* BaRbCl3 in R3c: ML-r²SCAN+rVV10 average electron effective mass 0.48 m_0
* SmNaSe2 in R-3m: ML-r²SCAN+rVV10 average electron effective mass 0.49 m_0
* Li3Ga2O3(BO3) in Cmc21: ML-r²SCAN+rVV10 average electron effective mass 0.51 m_0
* SrBPO5 in P3121: ML-r²SCAN average electron effective mass 0.51 m_0
* PaTi2RaO8 in P-1: ML-r²SCAN+U average electron effective mass 12.8 m_0
* AuKPSeSb2 in P-1: ML-r²SCAN+rVV10 average electron effective mass 0.34 m_0
* Sn2NaSbCl8 in P2/m: ML-r²SCAN+rVV10 average electron effective mass 0.81 m_0
* Mn3Ca2O8 in P2/m: ML-r²SCAN+U average electron effective mass 2.35 m_0